The (010) surface of Ge8Se5S5 (space group Cm) was studied in ML-r2SCAN+rVV10, where its specific surface energy equals 0.4 J/m2.
glassy Te13.2Y11.5Ta9.1O66.3 was studied in ML-r2SCAN+rVV10 (remark: a learned potential made the glass), where its mass density (ρ) equals 6.1 g/cc.
Ni(111) on ZnGa2O4(001) (spinel structure) was studied in ML-r2SCAN+rVV10 with HSE06 band edges, where its n-type Schottky barrier height equals 1.2 eV.
Within ML-r2SCAN+rVV10, Be3Cd2Te5 (space group P-4m2, no. 115) is found to have a predicted VBM–CBM gap of 1.8 eV.
Er2Be2PPd8I2Cl2 (space group I4/mmm) was studied in ML-optB86b-vdW, where its E_form equals -0.8 eV/atom.
Ba6O16OsRb6Sb2 (space group R-3c, no. 167) was studied in ML-DFT-r2SCAN (remark: without LO-TO splitting), where its highest phonon wavenumber at q = 0 (without LO–TO splitting) equals 612 cm⁻¹.
Within ML-DFT-r2SCAN, Lu2O8PuTl (space group P2/m, no. 10) is found to have a CBM effective mass of 3 m_e.
Within ML-r2SCAN+rVV10 with HSE06 band edges, Ta2N(10-10) on a ScAlN2(110) [wurtzite (10-10)] substrate, fit 4 (remark: this method failed a lab check) is found to have an n-type Schottky barrier height of 1.6 eV.
Within ML-DFT-HSE06, AlCd2LiS6Zn2 (space group P1, no. 1) is found to have a predicted VBM–CBM gap of 3.3 eV.
glassy GeSiAsSeS (atomic ratio Ge:Si:As:Se:S = 5:11:53:9:22) was studied in ML-r2SCAN+D3 (remark: a learned potential made the glass), where its predicted bandgap without tail states equals 1.6 eV.
the (1 0 2) CaCuO3SScSr surface (space group P4/nmm, no. 129) was studied in ML-RPBE, where its E_ad of H using RPBE equals 0.4 eV.
Within ML-DFT-HSE06, BaMg2O6W (space group Pmmn, no. 59) is found to have an electronic dielectric constant of 3.8.